Calculated results with some random noise added

C in Fd-3m, N on C's site / approximate HSE06 / ε(0/-1) referenced to the valence band edge 4.57 eV
cubic GaAs, Zn_Ga-V_Ga pair / approximate HSE06 (remark: Zn_Ga–v_Ga can rearrange into a lower defect) / thermodynamic charge transition level (-2/-3) from the valence band 0.43 eV
4H-SiC, C on Si's site next to F on C's site / approximate HSE06 / +3/+2 charge-state transition energy above the VBM 0.7 eV
HfSiO4 in I41/amd, single Hf vacancy and Si at a site normally held by Hf side by side / approximate HSE06 (remark: Si_Hf–v_Hf(-4) may not be converged) / E(-2/-4) − E_VBM 1.45 eV
diamond cubic Si, nearest-neighbor pair of Zn on the Si site and As on the Si site / approximate HSE06 / (+1/0) level measured from the valence band maximum -0.15 eV
hexagonal BN, Al-on-B substitution and Mg on the B sublattice side by side / approximate HSE06 (remark: Al_B–Mg_B(0) has rearranged away from the named sites; Al_B–Mg_B(-1) is lower with its parts further apart) / 0/-1 charge-state transition energy above the VBM 1.91 eV
cubic Y2O3 in Ia-3, nearest-neighbour configuration of the Hf_Y substitutional defect and the Hf-on-Y substitution / approximate HSE06 (remark: at or just beyond a band edge in HSE06) / transition level above valence band (-1/-2) 5.27 eV
bixbyite In2O3, one N atom in place of a host O atom adjacent to a single Hf atom replacing In / approximate HSE06 / position of the +2/+1 level above the VBM 1.72 eV
rock-salt MgO, complex of an empty Mg lattice site and Ti at a site normally held by Mg at nearest-neighbour separation / approximate HSE06 / position of the +1/0 level above the VBM 0.86 eV
α-quartz SiO2, aluminum in place of one silicon atom next to a Ga_Si substitution / approximate HSE06 (remark: the host may rearrange around Al_Si–Ga_Si(+1)) / ε(+1/0) referenced to the valence band edge 0.05 eV
β-Ga2O3 in C2/m, single Sn atom replacing Ga and a vacancy left by a missing O atom on neighbouring sites / approximate HSE06 (remark: at or just beyond a band edge in HSE06) / transition level above valence band (+1/-1) 3.86 eV
2H-AlN, B replacing an Al atom paired with a Be atom occupying an Al site / approximate HSE06 (remark: the host may rearrange around B_Al–Be_Al(+1)) / (+1/0) level measured from the valence band maximum -0.56 eV
β-Si3N4 in P63/m, complex of O at an interstitial site and a single Si atom replacing N at nearest-neighbour separation / approximate HSE06 (remark: Si_N–O_i(+1) can rearrange into a lower defect; the host may rearrange around Si_N–O_i(+1); Si_N–O_i can rearrange into a lower defect) / location of ε(+1/-1) above the valence band edge 2.66 eV
m-ZrO2, Ga on Zr's site next to Ta on Zr's site / approximate HSE06 (remark: the host may rearrange around Ga_Zr–Ta_Zr(+2)) / transition level above valence band (+2/+1) 0.62 eV
wurtzite GaN, As on the N site next to a Fe_Ga substitution / approximate HSE06 / energy of the +2/+1 transition above the valence band top -0.05 eV
monoclinic HfO2, Lu at a Hf site next to N substituting for O / approximate HSE06 (remark: the host may rearrange around Lu_Hf–N_O(+1)) / +1/-2 charge-state transition energy above the VBM 2.11 eV
HfZrO4 in Pc, nitrogen at an oxygen site beside nitrogen at an oxygen site, an ordered alloy / approximate HSE06 / thermodynamic +3/+2 level above the valence band 1.94 eV
wurtzite ZnO, Na at a site normally held by Zn with S at a site normally held by O as its nearest neighbour / approximate HSE06 / transition level above valence band (+3/+1) 0.79 eV
2H-WSe2 in P63/mmc, complex of a vacancy on the Se site and a missing Se atom / approximate HSE06 (remark: at or just beyond a band edge in HSE06) / E(-1/-2) − E_VBM 1.15 eV
orthorhombic Si2N2O, P substituting for Si beside B in place of one Si atom / approximate HSE06 (remark: some electrons of B_Si–P_Si(-4) may be the host's own; B_Si–P_Si(-4) may not be converged; the host may rearrange around B_Si–P_Si(-4)) / transition level above valence band (-2/-4) 6.95 eV
α-Al2O3, interstitial H directly beside a vacant Al site / approximate HSE06 (remark: the host may rearrange around v_Al–H_i(-4); v_Al–H_i(-4) may not be converged) / -2/-4 ionization level above the VBM 6.99 eV
zinc-blende SiGe in F-43m, substitutional Sn on the Ge site directly beside an interstitial H atom, an ordered alloy / approximate HSE06 (remark: Sn_Ge–H_i(+1) can rearrange into a lower defect) / +1/-1 level relative to the VBM 0.38 eV
fluorite CaF2, V_F vacancy next to a H_i interstitial / approximate HSE06 (remark: the atom fills the vacancy) / +2/0 charge-state transition energy above the VBM 5.25 eV
2H-MoS2 in P63/mmc, nearest-neighbor pair of fluorine at a sulfur site and substitutional carbon on the sulfur sublattice / approximate HSE06 (remark: at or just beyond a band edge in HSE06) / ε(-2/-3) referenced to the valence band edge 1.04 eV